Task: estimate the ML-DFT (r2SCAN) result for Ba5Cu2O12SiSr2 [P21/c].
Answer: electron band mass 9 m_0

Q: What does ML-DFT (r2SCAN) give for Ba4N6NbV [Cmc21]?
A: The electron band mass is 1.2 m_0.

Task: estimate the ML-DFT (r2SCAN) result for Sm(HCO2)3 [Cm].
Answer: electron band mass 2.1 m_0

Task: estimate the ML-DFT (r2SCAN) result for ClO3ScSr2 [P4/nmm].
Answer: electron band mass 0.7 m_0

Task: estimate the ML-HSE06 with spin-orbit coupling where it matters, over all directions result for ScAlAs2 [Pmc21].
Answer: electron band mass 0.8 m_0

Q: What does ML-DFT (r2SCAN) give for F6Na2Os [P-31m]?
A: The electron band mass is 38 m_0.

Q: What does ML-r2SCAN+rVV10 give for Al3Cs3RbS8Tl [Cc]?
A: The electron band mass is 1.4 m_0.

Task: estimate the ML-r2SCAN+rVV10 result for S4H9IN2 [C2/c].
Answer: electron band mass 1.2 m_0

Task: estimate the ML-HSE06 with spin-orbit coupling where it matters, over all directions result for Ag2GeS3TeZn [P1] (carriers: electrons).
Answer: electron band mass 0.19 m_0

Task: estimate the ML-DFT (r2SCAN) result for BrF8H2Rb [C2/m].
Answer: electron band mass 7 m_0

Q: What does ML-r2SCAN+rVV10 give for C4H3IN2O [R3]?
A: The electron band mass is 6 m_0.

Task: estimate the ML-r2SCAN+rVV10 result for Br3F3ThTl2 [R3].
Answer: electron band mass 1.6 m_0

Q: What does ML-r2SCAN+U give for Cl4F8K2W2Zn [Cmmm]?
A: The electron band mass is 20 m_0.

Task: estimate the ML-r2SCAN+rVV10 result for C13H11ClN2OCd [P-1].
Answer: electron band mass 6 m_0

Q: What does ML-DFT (r2SCAN) give for ZnIn2GeN4 [I-42m]?
A: The electron band mass is 0.11 m_0.

Task: estimate the ML-DFT (r2SCAN) result for AgBa3S6U [R-3c].
Answer: electron band mass 6 m_0